Surrogate-model predictions

{"formula": "Al2O3", "case": "Se_O with a neighbouring V_O with charge +2, corundum", "xc": "ML-r2SCAN", "hopping barrier for long-range diffusion [eV]": 2.76}